Machine-learning estimates, not calculations

[ML-estimated r2SCAN+rVV10] Immm Nb3B4(001) on P-3m1 SnSe2(0001) (remark: this method failed a lab check: work of separation): work of separation = 3 J m⁻²
[ML-estimated r2SCAN+rVV10] Pa-3 RuTe2(111) on P-3m1 CaMg2Sb2(0001): work of separation = 1.01 J m⁻²
[ML-estimated r2SCAN+rVV10] P63mc ZnO(11-20) deposited on C2/m NiPS3(001): work of separation = 0.39 J m⁻²
[ML-estimated r2SCAN+rVV10] P63mc ZnO(11-20) on R-3c Cr2O3(01-12): work of separation = 2.78 J m⁻²
[ML-estimated r2SCAN+rVV10] Pm-3n V3Ge(110) deposited on Fm-3m Al(100): work of separation = 3.8 J m⁻²
[ML-estimated r2SCAN+rVV10] F-43m InSb(100) deposited on Fm-3m ScN(100): work of separation = 0.79 J m⁻²
[ML-estimated r2SCAN+rVV10] I-4 Ni3P(101) deposited on P6/mmm ScB2(10-11): work of separation = 3.72 J m⁻²
[ML-estimated r2SCAN+rVV10] R-3m Sr2NBr(0001) on P2/c YTaO4(010): work of separation = 0.35 J m⁻²